Estimates, from a fitted model

ML-estimated elastic stiffness c_44 [GPa]:
Gd0.95Nd0.05N: 90
V0.6Ru1.4: 140
Yb3CoO6: 68
Eu2TiTl4: 25
LaAu4: 27
Hf3P: 75
Al0.3Ga0.7P: 64
CsBaF3: 14
Ta0.82Mo0.18Ga2: 77
Im-3m Ta0.1W0.9: 150
BePt: 110
ordered Na0.5Cs1.5CrO4: 12
Sm6Ti7SnO24: 80
ZrO12: 7.0
Pm-3m EuIr: 37
Fe0.22Ni0.78: 130
PdFeO2: 50
RuTiNb: 60
Pm-3m Au3Co: 55
AlZn2: 32
NaMg0.15Ni0.85F3: 35
CsScS2: 29
In6Fe3Cu2P4O24: 51
Si2H3C5Se: 6.7
Cu0.81Au0.19: 70
Ge(MoO4)2: 34
Ta2Cu: 90
InRhO3: 80
Ca2Zn4Co: 33
K2BaMo2O8: 19
Mg0.99Mn0.01O2H2: 22
europium(III) iodide (R-3): 6.9